Calculated results with some random noise added

Within approximate HSE06, F on O's site next to a vacancy of Sc in bixbyite Sc2O3 (remark: the host may rearrange around F_O–v_Sc(+2); the host may rearrange around v_Sc(+1)) is found to have a charge-conserving binding energy for F_O(+1) + v_Sc(+1) → F_O–v_Sc(+2) of 0.48 eV.
N_i with charge -1 in SiC (P63mc) (4H) was studied in approximate r2SCAN, where its diffusion barrier (within the (0 0 1) plane) equals 2.1 eV.
A nearest-neighbor pair of a N atom occupying an O site and a Ca_La substitution in rhombohedral LaAlO3 (R-3c) was studied in approximate HSE06, where its equilibrium binding energy at the conduction band's bottom equals -0.08 eV.
The nearest-neighbour configuration of the Ga_Zn substitutional defect and the Cu_Zn substitutional defect in wurtzite ZnO was studied in approximate HSE06, where its reaction energy gain for Cu_Zn(0) + Ga_Zn(+1) + e⁻ → Cu_Zn–Ga_Zn(0) equals 0.65 eV.
An extra, interstitial H atom beside C in place of one O atom in α-quartz SiO2 was studied in approximate HSE06, where its thermodynamic charge transition level (+1/0) from the valence band equals 1.67 eV.
Within approximate r2SCAN, N migration by the interstitial mechanism in AlAs (F-43m) (zinc-blende, charge -1) is found to have a hopping barrier for long-range diffusion (in all three dimensions) of 1.97 eV.
One N atom in place of a host O atom paired with a vacant O site at nearest-neighbour distance in monoclinic HfO2 was studied in approximate HSE06, where its binding energy at E_F = mid-gap equals 0.84 eV.
Substitutional F on the O sublattice paired with substitutional Hf on the Ge sublattice in quartz-type GeO2 was studied in approximate HSE06 (remark: F_O–Hf_Ge(-1) has rearranged away from the named sites), where its +1/-1 transition level relative to the CBM (downward) equals 1.03 eV.
The La_Hf-Y_Zr pair in Hf0.5Zr0.5O2 in hafnia's polar orthorhombic form, with Hf and Zr in alternate (001) planes was studied in approximate HSE06, where its pair binding energy for a Fermi level at the conduction band's bottom equals -0.22 eV.
Within approximate HSE06, substitutional nitrogen on the oxygen sublattice next to silicon replacing a gallium atom in InGaZnO4 (P2/m) (an ordered alloy) is found to have a E(+1/0) − E_VBM of 0.53 eV.
The N_O-Sr_Zr complex in monoclinic ZrO2 (P21/c) was studied in approximate HSE06, where its pair binding energy (N_O(+1) + Sr_Zr(-2) → N_O–Sr_Zr(-1)) equals 0.78 eV.
The As interstitial with charge +5 in In2O3 (Ia-3) (bixbyite) was studied in approximate r2SCAN (remark: r2SCAN's barrier changed by -0.31 eV from the smaller supercell to the larger, so it may not be converged in the cell's size; In r2SCAN a form with the displaced host atom further from the guest, or the host further rearranged, lies up to 0.2 eV below the lowest compact form), where its activation energy for migration (in all three dimensions) equals 1.43 eV.
An extra H atom between lattice sites immediately neighbouring Li at a site normally held by Al in wurtzite AlN (P63mc) was studied in approximate HSE06, where its transition level below conduction band (-1/-3) equals 0.77 eV.
Within approximate HSE06, an empty N lattice site next to Ge substituting for Si in beta-Si3N4 (P63/m) is found to have an energy gain upon Ge_Si(0) + v_N(0) → Ge_Si–v_N(0) of 1.56 eV.
Within approximate HSE06, In on the Ga sublattice directly beside the B_Ga substitutional defect in wurtzite GaN is found to have a E(+1/0) − E_VBM of -0.49 eV.
Ge on Si's site next to P on Si's site in Si-I was studied in approximate HSE06, where its energy released by the reaction Ge_Si(0) + P_Si(+1) → Ge_Si–P_Si(+1) equals 0.24 eV.
A hydrogen interstitial beside the tellurium vacancy in zinc-blende CdTe was studied in approximate HSE06, where its +1/-1 ionization level above the VBM equals 1.34 eV.
The P monovacancy adjacent to a single Si atom replacing Ga in zinc-blende GaP was studied in approximate HSE06 (remark: Si_Ga–v_P can rearrange into a lower defect), where its transition level above valence band (0/-1) equals 1.37 eV.
La hopping via vacancies in BAs (F-43m) (zinc-blende, on B's site, paired with a vacancy of B, charge -3) was studied in approximate r2SCAN, where its kinetic barrier to long-range diffusion (in all three dimensions) equals 2.72 eV.
An extra H atom between lattice sites in the first coordination shell of the Zr-on-Ga substitution in β-Ga2O3 was studied in approximate HSE06, where its binding energy (positive if they attract) (between neutral defects) equals 0.22 eV.
Within approximate HSE06, a single O atom replacing P paired with the In monovacancy at nearest-neighbour distance in zinc-blende InP (remark: O_P–v_In(+4) can rearrange into a lower defect; the host may rearrange around O_P–v_In(+4); O_P–v_In(+2) can rearrange into a lower defect; O_P–v_In can rearrange into a lower defect; the host may rearrange around O_P–v_In(+2); at or just beyond a band edge in HSE06) is found to have a +4/+2 transition level relative to the CBM (downward) of 1.76 eV.
Interstitially diffusing O in ZrN (Fm-3m) (rock-salt) was studied in approximate r2SCAN, where its rate-limiting migration barrier (in all three dimensions) equals 1.97 eV.
The nearest-neighbour pair of N substituting for C and the Mg_C substitutional defect in diamond was studied in approximate HSE06, where its +1/0 thermodynamic level (from VBM) equals 0.79 eV.
H_i, q = +1 in BeO (P63mc) (wurtzite) was studied in approximate r2SCAN, where its hopping barrier for long-range diffusion (within the (0 0 1) plane) equals 0.6 eV.
Within approximate HSE06, a nearest-neighbor pair of Ti at an Al site and substitutional C on the O sublattice in α-Al2O3 (remark: C_O–Ti_Al(-3) has rearranged away from the named sites) is found to have a ε(-2/-3) above the valence band maximum of 8.03 eV.
Within approximate HSE06, the nearest-neighbour configuration of one Te atom in place of a host As atom and a single As atom replacing Ga in zinc-blende GaAs is found to have a transition level for +1/0 relative to the VBM of 1.3 eV.
Mg on Ti's site next to a vacancy of O in anatase (TiO2) was studied in approximate HSE06, where its neutral-state association energy equals 5.52 eV.
Within approximate r2SCAN, Fe migration by the interstitial mechanism in Si2N2O (Cmc21) (orthorhombic, charge 0, unpaired electrons: 2) is found to have a migration barrier (along [0 0 1]) of 0.47 eV.
Interstitial Sn, q = 0 in La2O3 (hexagonal) was studied in approximate HSE06, where its migration energy (within the (0 0 1) plane) equals 0.32 eV.
The S_N-S_N pair in BN (F-43m) was studied in approximate HSE06, where its binding energy (positive if they attract) (S_N(+1) + S_N(+1) → S_N–S_N(+2)) equals -0.39 eV.
Na migration by the interstitial mechanism in ZnSe (F-43m) (zinc-blende, charge +1) was studied in approximate r2SCAN, where its activation energy for migration (in all three dimensions) equals 0.98 eV.